Learned estimates of DFT results

- MgCN2 (space group R-3m), magnesium diffusion via vacancies, ion charge: 2, path: the easiest: ML-HSE06 on a learned potential's paths migration barrier 1.2 eV
- La2Ge3N4 (space group P-6m2): ML-r2SCAN formation energy per atom -0.6 eV atom⁻¹